Approximate values: calculated results with some random noise added.

Our approximate r2SCAN estimate of the lowest energy found relative to the nearest-neighbour configuration for defects 4.04 Å apart in charge state 0 for the N–F complex (N_O–F_O) in baddeleyite (zirconia) is 0.07 eV.
Within the approximate r2SCAN approximation, the lowest energy found relative to the nearest-neighbour configuration for defects 3.56 Å apart in charge state -1 for the Ge–B complex (Ge_C–B_C) in cubic carbon (C) (#227) takes the value -1.14 eV.
Applied to the P–F complex (P_Si–F_O) in orthorhombic disilicon dinitride oxide (Si₂N₂O) (#36), approximate r2SCAN gives the lowest energy found relative to the nearest-neighbour configuration for defects 3.76 Å apart in charge state +2 as about -0.69 eV.
According to approximate r2SCAN, the lowest energy found relative to the nearest-neighbour configuration for defects 4.02 Å apart in charge state -2 for the Y–N complex (Y_Hf–N_O) in baddeleyite-type hafnium oxide equals -0.39 eV.
The approximate r2SCAN result for the lowest energy found relative to the nearest-neighbour configuration for defects 3.22 Å apart in charge state +3 of Hf on Al's site next to a vacancy of O in α-Al2O3 (R-3c) is about -0.2 eV.
